{"compound": "Mn2MgPd6", "space_group": "Fmmm, orthorhombic", "method": "ML-DFT-r2SCAN", "largest sphere-integrated spin magnetic moment [μB]": 4.1}
{"compound": "La3Cu4V2", "space_group": "C2/m, monoclinic", "method": "ML-DFT-r2SCAN", "largest sphere-integrated spin magnetic moment [μB]": 1.7}
{"compound": "Cu3(AuCl6)Cl6", "space_group": "Cmme, orthorhombic", "method": "ML-DFT-r2SCAN", "largest sphere-integrated spin magnetic moment [μB]": 0.5}
{"compound": "Mn4Zn6Re8RhAu3", "space_group": "P-3m1, trigonal", "method": "ML-DFT-r2SCAN", "largest sphere-integrated spin magnetic moment [μB]": 3.6}
{"compound": "HoScB4MoOs", "space_group": "P-3, trigonal", "method": "ML-DFT-r2SCAN", "remark": "4f moments left out", "largest sphere-integrated spin magnetic moment [μB]": 0.3}
{"compound": "KSr3US6", "space_group": "R-3c", "method": "ML-r2SCAN+rVV10", "largest sphere-integrated spin magnetic moment [μB]": 1.1}
{"compound": "BaMn3Ga9Fe3", "space_group": "P3m1, trigonal", "method": "ML-DFT-r2SCAN", "largest sphere-integrated spin magnetic moment [μB]": 3.3}
{"compound": "Ru2CoSn", "space_group": "Imm2", "method": "ML-DFT-r2SCAN", "largest sphere-integrated spin magnetic moment [μB]": 2.0}